Approximate values: calculated results with some random noise added.

Result for β-Ga₁.₂₅Al₀.₇₅O₃/β-Ga₁.₇₅In₀.₂₅O₃, strained to β-Ga₂O₃ (010) (remark: this method failed a lab check: barrier for holes), approximate dielectric-dependent hybrid + spin-orbit coupling level, hole barrier from the first layer into the second: about 0.20 eV.
Method: approximate HSE06 + spin-orbit coupling; property: hole barrier from the first layer into the second; structure: GaAs/In₀.₅₆₂₅Al₀.₀₆₂₅Ga₀.₃₇₅P, strained to GaAs (001); value: about 0.55 eV.
For the hole barrier from the first layer into the second for AlAs0.6875Sb0.3125/In0.125Ga0.875As0.875Sb0.125 on AlAs0.6875Sb0.3125(110), the approximate HSE06 + spin-orbit coupling value is -0.16 eV.
With approximate HSE06 + spin-orbit coupling, the hole barrier from the first layer into the second for Al₀.₂₅Ga₀.₇₅As₀.₃₁₂₅P₀.₆₈₇₅/Al₀.₈₇₅In₀.₁₂₅P, strained to AlAs₀.₁₂₅P₀.₈₇₅ (001) is about 0.63 eV.
For Al₀.₉₃₇₅In₀.₀₆₂₅N/GaN, strained to GaN (0001) (remark: this method failed a lab check: barrier for holes), the approximate HSE06 + spin-orbit coupling hole barrier from the first layer into the second is -0.3 eV.
Approximate HSE06 + spin-orbit coupling hole barrier from the first layer into the second for MgTe₀.₁₈₇₅Se₀.₈₁₂₅/AlSb₀.₃₁₂₅As₀.₆₈₇₅, strained to InP (110): -1.56 eV.
The entry for Ga₀.₆₈₇₅Al₀.₃₁₂₅Sb/In₀.₂₅Al₀.₇₅As₀.₃₁₂₅Sb₀.₆₈₇₅, strained to GaSb (001) records the approximate HSE06 + spin-orbit coupling hole barrier from the first layer into the second as 0.38 eV.
Next is Al₀.₆₈₇₅In₀.₃₁₂₅As/InP, strained to InP (001), where approximate HSE06 + spin-orbit coupling puts the hole barrier from the first layer into the second at -0.02 eV.
We consider In₀.₁₈₇₅Al₀.₁₈₇₅Ga₀.₆₂₅P/GaP₀.₅As₀.₅, strained to GaP (001), for which the approximate HSE06 + spin-orbit coupling hole barrier from the first layer into the second is about -0.4 eV.
For AlSb₀.₆₂₅As₀.₃₇₅/Al₀.₁₈₇₅Ga₀.₈₁₂₅As₀.₇₅Sb₀.₂₅, strained to InP (001), the hole barrier from the first layer into the second at the approximate HSE06 + spin-orbit coupling level of theory is -0.3 eV.
